CrLiRb₂F₆ (Fm3̄m, cubic) / ML-r²SCAN+U / effective hole mass 16.2 mₑ